Crystal & Symmetry & System & Theory & Remark & Result \\
\hline
monoclinic C9H4Br6Ga4 & No. 4 & - & ML-r2SCAN+rVV10 & - & gap to the next-higher conduction band 0.04 eV \\
orthorhombic Ca6BaBi3 & No. 55 & - & ML-r2SCAN+rVV10 & - & atomic volume 35.2 Å³/atom \\
trigonal AgMgAlF6 & No. 163 & - & ML-r2SCAN & - & frequency of the highest polar LO mode 674 1/cm \\
tetragonal SrCrAl2Si & No. 107 & - & ML-r2SCAN & probably metallic, and in good metals electrons carry most of the heat & κ_ph,min 1.02 W m-1 K-1 \\
rhombohedral AgAsSe & No. 160 & - & ML-r2SCAN+rVV10 & - & elastic stiffness constant C13 30 GPa \\
Pd (001) deposited on TiN (001) & - & - & ML-r2SCAN+rVV10 & - & interfacial distance 2.13 Å \\
monoclinic KB7O10(OH)2 & No. 15 & - & ML-r2SCAN & - & estimated derivative of the smallest direct gap with respect to ln V -3.76 eV \\
orthorhombic RbLuMnSe3 & No. 63 & - & ML-r2SCAN+rVV10 & - & density of states effective mass for electrons 3.1 m₀ \\
InAlAs2Se8 & P222 & - & ML-r2SCAN+rVV10 & - & density of states effective mass for electrons 3.4 m₀ \\
trigonal SrMg2Bi2 & No. 164 & point defect H_i, in the growth that favours it most & ML-r2SCAN+rVV10 with HSE06 band edges & further charges may be stable & E_form at the VBM (q = -1) 1.86 eV \\
monoclinic Y3Cu5Si5Mo5 & No. 10 & - & ML-r2SCAN & - & maximum plasma energy ħω_p 2.69 eV \\
orthorhombic Rb3ClF2 & No. 71 & - & ML-r2SCAN+SOC & - & α (VB spin splitting) 0.0000 eV Å \\